Surrogate-model predictions

At the ML-r2SCAN+rVV10 level, P213 PdGa(110)/Fm-3m SrPo(100) (remark: this method failed a lab check: work of separation) shows a work per unit area to separate the interface into two free surfaces of 1.13 J/m2.
At the ML-r2SCAN+rVV10 level, Pm-3m ScPt3(100)/I41/a BaMoO4(001) (remark: this method failed a lab check: work of separation) shows a work per unit area to separate the interface into two free surfaces of 1.38 J/m2.
According to ML-r2SCAN+rVV10, P4/nmm CaHBr(001) on P63/m Si3N4(10-10) has a work per unit area to separate the interface into two free surfaces of 0.31 J/m2.
According to ML-r2SCAN+rVV10, P6422 TaSi2(10-10) on Pm-3m SmRh(100) has a work per unit area to separate the interface into two free surfaces of 4.46 J/m2.
According to ML-r2SCAN+rVV10, Fm-3m Cu(100) on Fm-3m Co2MnAl(100) has a work per unit area to separate the interface into two free surfaces of 3.33 J/m2.
According to ML-r2SCAN+rVV10, P-3m1 CaMg2N2(0001)/R-3m B6P(0001) has a work per unit area to separate the interface into two free surfaces of 1.95 J/m2.
According to ML-r2SCAN+rVV10, P4/mbm YB4(100) on P63/mmc Tb(0001) has a work per unit area to separate the interface into two free surfaces of 2.99 J/m2.
At the ML-r2SCAN+rVV10 level, Fm-3m Al(100)/P63/mmc LaSeF(10-14) (remark: this method failed a lab check: work of separation) shows a work per unit area to separate the interface into two free surfaces of 0.76 J/m2.
According to ML-r2SCAN+rVV10, R-3 CaSnO3(10-14)/Pnma Bi2S3(100) has a work per unit area to separate the interface into two free surfaces of 0.6 J/m2.
According to ML-r2SCAN+rVV10, Pa-3 PtP2(110)/Pm-3m BaSnO3(110) has a work per unit area to separate the interface into two free surfaces of 1.93 J/m2.
According to ML-r2SCAN+rVV10, Pm-3m RuAl(110)/Fddd TiGe2(010) has a work per unit area to separate the interface into two free surfaces of 3.42 J/m2.
According to ML-r2SCAN+rVV10, Fd-3m LiZn(100)/R-3 Ba2BiSbO6(01-12) (remark: this method failed a lab check: work of separation) has a work per unit area to separate the interface into two free surfaces of 0.82 J/m2.
At the ML-r2SCAN+rVV10 level, Pnma LaFeO3(100)/F-43m AlSb(110) shows a work per unit area to separate the interface into two free surfaces of 1.2 J/m2.
At the ML-r2SCAN+rVV10 level, P6/mmm TaB2(10-12)/C2/m In2Si2O7(010) (remark: this method failed a lab check: work of separation) shows a work per unit area to separate the interface into two free surfaces of 2.98 J/m2.
According to ML-r2SCAN+rVV10, F-43m LiZnN(110)/Pn-3m SiC2N4(100) has a work per unit area to separate the interface into two free surfaces of 1.26 J/m2.
At the ML-r2SCAN+rVV10 level, Fm-3m Al(100)/Pm-3m RbMnF3(100) (remark: this method failed a lab check: work of separation) shows a work per unit area to separate the interface into two free surfaces of 0.88 J/m2.
At the ML-r2SCAN+rVV10 level, P6222 NbGe2(10-10)/Pmc21 ScAlN2(110) [wurtzite (10-10)] (remark: this method failed a lab check: work of separation) shows a work per unit area to separate the interface into two free surfaces of 2.55 J/m2.
At the ML-r2SCAN+rVV10 level, P63/mcm Zr5Ge3(0001)/I41/a SrZnF4(112) (remark: this method failed a lab check: work of separation) shows a work per unit area to separate the interface into two free surfaces of 1.7 J/m2.
At the ML-r2SCAN+rVV10 level, P63/mmc Be(10-10)/Fm-3m Rh2P(110) shows a work per unit area to separate the interface into two free surfaces of 3.39 J/m2.
According to ML-r2SCAN+rVV10, P6/mmm TiB2(0001)/Pm-3m ThRh3(111) has a work per unit area to separate the interface into two free surfaces of 5.5 J/m2.
At the ML-r2SCAN+rVV10 level, P63/mmc Zr(10-10)/P-3m1 CaCd2P2(10-11) (remark: this method failed a lab check: work of separation) shows a work per unit area to separate the interface into two free surfaces of 2.18 J/m2.
According to ML-r2SCAN+rVV10, Fd-3m NdMg2(110)/Pm-3m RuAl(100) has a work per unit area to separate the interface into two free surfaces of 4.17 J/m2.
At the ML-r2SCAN+rVV10 level, P-6m2 NbN(10-11)/Pnnm CaCl2(100) (remark: this method failed a lab check: work of separation) shows a work per unit area to separate the interface into two free surfaces of 0.98 J/m2.
According to ML-r2SCAN+rVV10, the Rh(111)/CdF2(110) (fluorite structure) interface (remark: this method failed a lab check: a work of adhesion's change between two substrates) has a reversible work per unit area to separate the interface into two free surfaces of 1.22 J/m2.
At the ML-r2SCAN+rVV10 level, C2/m CuAl(11-2)/P63/mmc SrCuAs(10-10) (remark: this method failed a lab check: work of separation) shows a work per unit area to separate the interface into two free surfaces of 1.65 J/m2.
At the ML-r2SCAN+rVV10 level, Im-3m Cr(111) on C2/c Nb2O5(100) (remark: this method failed a lab check: work of separation) shows a work per unit area to separate the interface into two free surfaces of 2.58 J/m2.
At the ML-r2SCAN+rVV10 level, R-3m SrSn2As2(0001) on P6/mmm LaGa2(0001) shows a work per unit area to separate the interface into two free surfaces of 1.72 J/m2.
According to ML-r2SCAN+rVV10, R-3m CuAlO2(01-12) on Pm-3m TlBr(100) has a work per unit area to separate the interface into two free surfaces of 0.42 J/m2.
According to ML-r2SCAN+rVV10, Pnma HfSi(110)/Pnma CaTiO3(100) (remark: this method failed a lab check: work of separation) has a work per unit area to separate the interface into two free surfaces of 1.91 J/m2.
According to ML-r2SCAN+rVV10, Fm-3m Ag(111) on Cmcm ScGe2(021) has a work per unit area to separate the interface into two free surfaces of 1.88 J/m2.
According to ML-r2SCAN+rVV10, Fm-3m Au(111)/P21/c Pd7Se2(100) has a work per unit area to separate the interface into two free surfaces of 2.33 J/m2.
According to ML-r2SCAN+rVV10, I41/amd TiO2(112)/Cmc21 HfGeTe4(010) has a work per unit area to separate the interface into two free surfaces of 0.22 J/m2.